Rough figures, taken from calculations and perturbed at random.

For the E_bind (positive if bound) for EF = Ev + Eg/2 for the As-P pair (As(Ge)–P(Ge)) in alpha-germanium, the approximate DFT-HSE06 value is about -0.76 eV.
For the E_bind (positive if bound) for La(Zr)^{-1} + N(O)^{+1} → (La(Zr)–N(O))^{0} for the La-N pair (La(Zr)–N(O)) in monoclinic zirconium(IV) oxide (P21/c), the approximate PBE0 value is 0.45 eV.
We consider Be on B's site next to a vacancy of N in h-BN (P63/mmc), for which the approximate PBE0 E_bind (positive if bound) for Be(B)^{-1} + V(N)^{+1} → (Be(B)–V(N))^{0} is 3.35 eV.
Here the E_bind (positive if bound) for C(Al)^{+1} + Mg(Al)^{-1} → (C(Al)–Mg(Al))^{0} for C on Al's site next to Mg on Al's site in α-Al2O3 (R-3c) is given by approximate DFT-r2SCAN as 0.98 eV.
Approximate DFT-HSE06 puts the E_bind (positive if bound) for Al(Ga)^{0} + V(Ga)^{0} → (Al(Ga)–V(Ga))^{0} for Al on Ga's site next to a vacancy of Ga in wurtzite GaN (P63mc) at about 0.0 eV.
In approximate PBE0, the E_bind (positive if bound) for P(Si)^{+1} + V(Si)^{0} → (P(Si)–V(Si))^{+1} associated with the P-vacancy pair (P(Si)–V(Si)) in quartz (silicon(IV) oxide) (P3221) (remark: P_Si–v_Si(+1) may not be converged) is about 0.7 eV.
For the E_bind (positive if bound) for Mg(Si)^{-1} + Mg(Si)^{0} → (Mg(Si)–Mg(Si))^{-1} of the Mg-Mg pair (Mg(Si)–Mg(Si)) in alpha-quartz silicon(IV) oxide (remark: Mg_Si–Mg_Si can rearrange into a lower defect; the host may rearrange around Mg_Si(0)), approximate DFT-HSE06 yields 3.0 eV.
For reference, the approximate DFT-r2SCAN E_bind (positive if bound) for Sb(Sn)^{+1} + H(i)^{+1} → (Sb(Sn)–H(i))^{+2} for Sb on Sn's site next to interstitial H in rutile SnO2 (P42/mnm) is -0.22 eV.
